formula	theory	remark	contact angle [degrees]
Os(0001) on ZrC(001) (rock salt structure)	ML-r2SCAN+rVV10	this method failed a lab check	94